intermetallic Y₈Ru₂Ti₃ (P4/mmm) by ML-r2SCAN meta-GGA -> resistivity × MFP along the best axis 29 ×10⁻¹⁶ Ω m²